# Neural-network predictions for known or invented materials (not calculations)

Compound	Symmetry	Case	Functional	Remark	Result
monoclinic La2NiHfO5	#12	-	ML-DFT (r2SCAN)	-	formation energy -3.17 eV/atom
tetragonal BaPd2SnP	#129	-	ML-DFT (r2SCAN)	-	shear modulus 33.0 GPa
YSbH19C15N	P63/mmc	-	ML-r2SCAN+rVV10	-	estimated band gap 2.67 eV
non-crystalline Hf41Sb27Se32	-	-	ML-r2SCAN with HSE06's shift	a learned potential made the glass; this method failed a lab check	estimated Tauc gap 1.85 eV
orthorhombic Li4GeSe4	#62	-	ML-r2SCAN+rVV10	without LO-TO splitting	highest zone-center phonon frequency 397 cm-1
orthorhombic iridium(III) oxide (Ir2O3)	#60	O self-interstitial, optimal growth conditions for forming the defect	ML-r2SCAN with HSE06 band edges	further charges may be stable	formation energy with Fermi level in mid gap 4.46 eV
tetragonal CuGaSiP4	#82	(100) facet, from the bulk band edges	ML-hybrid DFT (HSE06)	-	ionization energy 5.64 eV
trigonal RaAl4Cr6AsRh2	#156	-	ML-DFT (r2SCAN)	-	estimated band gap 0.00 eV
tetragonal RuMg2	#123	-	ML-DFT (r2SCAN)	-	formation energy -0.08 eV/atom
largely disordered PtSc gate electrode on a-ZrO2, with 2 interfacial O atoms per nm²	-	-	ML-DFT (r2SCAN)	a learned potential made the glass	unrelaxed work of separation 4.49 J/m²
monoclinic CsNdMo2O8	#6	-	ML-DFT (r2SCAN)	-	bulk modulus 37.3 GPa
Zn3Hf gate electrode on a-Al2O3	-	-	ML-DFT (r2SCAN)	a learned potential made the glass; this method failed a lab check	effective work function 3.79 eV